According to ML-r2SCAN, HfGe8Si7 (space group F-43m) has a hole effective mass m_h* of 0.35 m0.